Machine-learning estimates, not calculations

| Compound | Method | Remark | Work per unit area to separate the interface into two free surfaces [J/m2] |
|---|---|---|---|
| cubic hafnium nitride (100) deposited on hexagonal copper scandium oxide (10-10) | surrogate r2SCAN+rVV10 | this method failed a lab check: work of separation | 1.73 |
| P63/mmc Zr(0001) on P-421c Pd4S(100) | surrogate r2SCAN+rVV10 | - | 4.74 |